Q: What does ML-DFT-r2SCAN give for the a-SiO2/a-HfO2 heterostructure with a ternary oxide interlayer of 50 cation% Ga and 50 cation% Ce (remark: a learned potential made the glass; this method failed a lab check; the HfO2 is largely crystalline)?
A: The shift in threshold voltage is -0.281 V.

Q: What does ML-DFT-r2SCAN give for amorphous SiO2/HfO2 with a mixed-oxide dipole layer (50% La, 50% Na, 10.9×10¹⁴ cations/cm²) (remark: a learned potential made the glass; this method failed a lab check; the HfO2 is largely crystalline)?
A: The shift in threshold voltage is -1.200 V.

Q: What does ML-DFT-r2SCAN give for the a-SiO2/a-HfO2 heterostructure with a ternary oxide interlayer of 75 cation% Ce and 25 cation% Zr (remark: a learned potential made the glass; this method failed a lab check; the HfO2 is largely crystalline)?
A: The shift in threshold voltage is -0.440 V.

Task: estimate the ML-DFT-r2SCAN result for the a-SiO2/a-HfO2 heterostructure with a ternary oxide interlayer of 75 cation% Sc and 25 cation% Pr (remark: a learned potential made the glass; this method failed a lab check; the HfO2 is largely crystalline).
Answer: shift in threshold voltage -0.268 V

Q: What does ML-DFT-r2SCAN give for the a-SiO2/a-HfO2 heterostructure with a ternary oxide interlayer of 75 cation% Nd and 25 cation% Ba (remark: a learned potential made the glass; this method failed a lab check; the HfO2 is largely crystalline)?
A: The shift in threshold voltage is -0.848 V.

Task: estimate the ML-DFT-r2SCAN result for the a-SiO2/a-HfO2 heterostructure with a ternary oxide interlayer of 75 cation% Bi and 25 cation% Na (remark: a learned potential made the glass; this method failed a lab check; the HfO2 is largely crystalline).
Answer: shift in threshold voltage -1.026 V

Q: What does ML-DFT-r2SCAN give for amorphous SiO2/HfO2 with an oxide layer of 75% Mo and 25% B (remark: a learned potential made the glass; this method failed a lab check; the HfO2 is largely crystalline)?
A: The shift in threshold voltage is -0.229 V.

Task: estimate the ML-DFT-r2SCAN result for the a-SiO2/a-HfO2 heterostructure with a ternary oxide interlayer of 50 cation% Mg and 50 cation% V (remark: a learned potential made the glass; this method failed a lab check; the HfO2 is largely crystalline).
Answer: shift in threshold voltage -0.202 V

Task: estimate the ML-DFT-r2SCAN result for amorphous SiO2/HfO2 with a mixed-oxide dipole layer (50% Sn, 50% Ho, 10.9×10¹⁴ cations/cm²) (remark: a learned potential made the glass; this method failed a lab check; the HfO2 is largely crystalline).
Answer: shift in threshold voltage -0.177 V

Q: What does ML-DFT-r2SCAN give for amorphous SiO2/HfO2 with a mixed-oxide dipole layer (50% Ce, 50% Gd, 10.9×10¹⁴ cations/cm²) (remark: a learned potential made the glass; this method failed a lab check; the HfO2 is largely crystalline)?
A: The shift in threshold voltage is -0.475 V.

Task: estimate the ML-DFT-r2SCAN result for the a-SiO2/a-HfO2 heterostructure with a ternary oxide interlayer of 75 cation% Al and 25 cation% Po (remark: a learned potential made the glass; this method failed a lab check; the HfO2 is largely crystalline).
Answer: shift in threshold voltage -0.397 V

Q: What does ML-DFT-r2SCAN give for the a-SiO2/a-HfO2 heterostructure with a ternary oxide interlayer of 75 cation% Nb and 25 cation% V (remark: a learned potential made the glass; this method failed a lab check; the HfO2 is largely crystalline)?
A: The shift in threshold voltage is -0.276 V.

Q: What does ML-DFT-r2SCAN give for the a-SiO2/a-HfO2 heterostructure with a ternary oxide interlayer of 75 cation% Ca and 25 cation% P (remark: a learned potential made the glass; this method failed a lab check; the HfO2 is largely crystalline)?
A: The shift in threshold voltage is -0.708 V.

Q: What does ML-DFT-r2SCAN give for the a-SiO2/a-HfO2 heterostructure with a ternary oxide interlayer of 50 cation% Be and 50 cation% Ge (remark: a learned potential made the glass; this method failed a lab check; the HfO2 is largely crystalline)?
A: The shift in threshold voltage is 0.089 V.

Q: What does ML-DFT-r2SCAN give for the a-SiO2/a-HfO2 heterostructure with a ternary oxide interlayer of 75 cation% B and 25 cation% Ba (remark: a learned potential made the glass; this method failed a lab check; the HfO2 is largely crystalline)?
A: The shift in threshold voltage is -0.684 V.

Q: What does ML-DFT-r2SCAN give for the a-SiO2/a-HfO2 heterostructure with a ternary oxide interlayer of 75 cation% Sc and 25 cation% Te (remark: a learned potential made the glass; this method failed a lab check; the HfO2 is largely crystalline)?
A: The shift in threshold voltage is -0.282 V.

Task: estimate the ML-DFT-r2SCAN result for the a-SiO2/a-HfO2 heterostructure with a ternary oxide interlayer of 50 cation% Ge and 50 cation% Ga (remark: a learned potential made the glass; this method failed a lab check; the HfO2 is largely crystalline).
Answer: shift in threshold voltage 0.061 V

Q: What does ML-DFT-r2SCAN give for the a-SiO2/a-HfO2 heterostructure with a ternary oxide interlayer of 75 cation% Ga and 25 cation% In (remark: a learned potential made the glass; this method failed a lab check; the HfO2 is largely crystalline)?
A: The shift in threshold voltage is 0.047 V.

Task: estimate the ML-DFT-r2SCAN result for an amorphous SiO2/HfO2 stack with a layer of rubidium oxide at a cation areal density of 10.9×10¹⁴ cm⁻² (remark: a learned potential made the glass; this method failed a lab check; the HfO2 is largely crystalline).
Answer: shift in threshold voltage -2.192 V

Task: estimate the ML-DFT-r2SCAN result for the a-SiO2/a-HfO2 heterostructure with a ternary oxide interlayer of 75 cation% Sn and 25 cation% Ta (remark: a learned potential made the glass; this method failed a lab check; the HfO2 is largely crystalline).
Answer: shift in threshold voltage -0.092 V

Q: What does ML-DFT-r2SCAN give for amorphous SiO2/HfO2 with an oxide layer of 75% Tb and 25% Gd (remark: a learned potential made the glass; this method failed a lab check; the HfO2 is largely crystalline)?
A: The shift in threshold voltage is -0.423 V.

Q: What does ML-DFT-r2SCAN give for the a-SiO2/a-HfO2 heterostructure with a ternary oxide interlayer of 75 cation% B and 25 cation% Hg (remark: a learned potential made the glass; this method failed a lab check; the HfO2 is largely crystalline)?
A: The shift in threshold voltage is -0.569 V.

Task: estimate the ML-DFT-r2SCAN result for amorphous SiO2/HfO2 with an oxide layer of 75% U and 25% Ce (remark: a learned potential made the glass; this method failed a lab check; the HfO2 is largely crystalline).
Answer: shift in threshold voltage -0.337 V

Task: estimate the ML-DFT-r2SCAN result for the a-SiO2/a-HfO2 heterostructure with a ternary oxide interlayer of 75 cation% Cs and 25 cation% Gd (remark: a learned potential made the glass; this method failed a lab check; the HfO2 is largely crystalline).
Answer: shift in threshold voltage -1.772 V

Task: estimate the ML-DFT-r2SCAN result for amorphous SiO2/HfO2 with an oxide layer of 75% Y and 25% Sc (remark: a learned potential made the glass; this method failed a lab check; the HfO2 is largely crystalline).
Answer: shift in threshold voltage -0.332 V

Task: estimate the ML-DFT-r2SCAN result for the a-SiO2/a-HfO2 heterostructure with a ternary oxide interlayer of 75 cation% Sc and 25 cation% Li (remark: a learned potential made the glass; this method failed a lab check; the HfO2 is largely crystalline).
Answer: shift in threshold voltage -0.406 V

Task: estimate the ML-DFT-r2SCAN result for amorphous SiO2/HfO2 with an oxide layer of 50% Al and 50% Mo (remark: a learned potential made the glass; this method failed a lab check; the HfO2 is largely crystalline).
Answer: shift in threshold voltage 0.028 V

Task: estimate the ML-DFT-r2SCAN result for the a-SiO2/a-HfO2 heterostructure with a ternary oxide interlayer of 75 cation% Ta and 25 cation% Tc (remark: a learned potential made the glass; this method failed a lab check; the HfO2 is largely crystalline).
Answer: shift in threshold voltage -0.316 V

Q: What does ML-DFT-r2SCAN give for the a-SiO2/a-HfO2 heterostructure with a ternary oxide interlayer of 50 cation% Ho and 50 cation% Zr (remark: a learned potential made the glass; this method failed a lab check; the HfO2 is largely crystalline)?
A: The shift in threshold voltage is -0.209 V.

Task: estimate the ML-DFT-r2SCAN result for amorphous SiO2/HfO2 with an oxide layer of 50% Ca and 50% Gd (remark: a learned potential made the glass; this method failed a lab check; the HfO2 is largely crystalline).
Answer: shift in threshold voltage -0.694 V

Task: estimate the ML-DFT-r2SCAN result for the a-SiO2/a-HfO2 heterostructure with a ternary oxide interlayer of 75 cation% Pr and 25 cation% Sr (remark: a learned potential made the glass; this method failed a lab check; the HfO2 is largely crystalline).
Answer: shift in threshold voltage -0.798 V

Task: estimate the ML-DFT-r2SCAN result for amorphous SiO2/HfO2 with a dipole layer of U oxide (remark: a learned potential made the glass; this method failed a lab check; the HfO2 is largely crystalline).
Answer: shift in threshold voltage -0.257 V